ML-r2SCAN meta-GGA gives the (211) surface of Tl2PbO4 (space group Fd-3m) a surface energy per unit area of 0.44 J m-2.
ML-r2SCAN meta-GGA predicts that the (103) surface of MnFe3Ge8 (space group P4/mmm) has a surface energy per unit area of 1.02 J m-2.
ML-r2SCAN+rVV10 gives a (1 0 0) slab of Ni₃AlSi (space group C2/m, No. 12) a surface energy per unit area of 2.13 J m-2.
ML-r2SCAN meta-GGA predicts that the (110) surface of NdCu4Bi (space group F-43m) has a surface energy per unit area of 1.04 J m-2.
ML-r2SCAN meta-GGA predicts that a (0 1 0) slab of Ba₂Zr₆O₁₃ (space group C2/m, No. 12) has a surface energy per unit area of 0.97 J m-2.
ML-r2SCAN meta-GGA gives the (210) surface of Hf32N31S (space group Pm-3m) a surface energy per unit area of 2.13 J m-2.
ML-r2SCAN+rVV10 predicts that a (1 2 0) slab of Mg₃WN₄ (space group Pmn2₁, No. 31) has a surface energy per unit area of 1.51 J m-2.
ML-r2SCAN meta-GGA gives a (1 1 0) slab of La₄N₃O (space group Cmmm, No. 65) a surface energy per unit area of 1.20 J m-2.
ML-r2SCAN meta-GGA predicts that a (2-1-12) slab of BaAs₂O₆ (space group P-31m, No. 162) has a surface energy per unit area of 0.71 J m-2.
ML-r2SCAN meta-GGA predicts that a (1 3 1) slab of SiBAsO₅ (space group Cmm2, No. 35) has a surface energy per unit area of 0.60 J m-2.
ML-r2SCAN meta-GGA predicts that a (1 1 0) slab of RuGe₂O₆ (space group Pbcn, No. 60) has a surface energy per unit area of 1.37 J m-2.
ML-r2SCAN meta-GGA gives a (1 0 0) slab of ZrMn₂ (space group Fd-3m, No. 227) a surface energy per unit area of 2.00 J m-2.
ML-r2SCAN meta-GGA gives a (10-12) slab of CdSc₄N₃ (space group P6₃/mmc, No. 194) a surface energy per unit area of 1.55 J m-2.
ML-r2SCAN meta-GGA gives a (2 0 -1) slab of Ag₂CdGeSe₃S (space group Cm, No. 8) a surface energy per unit area of 0.35 J m-2.
ML-r2SCAN meta-GGA predicts that the (10-10) surface of TiO2 (space group P3121) has a surface energy per unit area of 1.13 J m-2.
ML-r2SCAN meta-GGA gives a (21-30) slab of Hf₂GeB₂ (space group P6₃/mmc, No. 194) a surface energy per unit area of 2.43 J m-2.